# A fitted model's guesses (not simulated directly)

Crystal	Theory	Remark	Young's modulus E [GPa]
melt-quenched amorphous Al₂O₃–BaO–SnO₂ (25.8 mol% Al₂O₃, 47.8 mol% BaO, 26.4 mol% SnO₂)	ML-r2SCAN+rVV10	a learned potential made the glass	69
a-Au₇₅Co₁₆Si₉ (at.%)	ML-r2SCAN	a learned potential made the glass; the modulus is about 15% above a fully relaxed glass's	70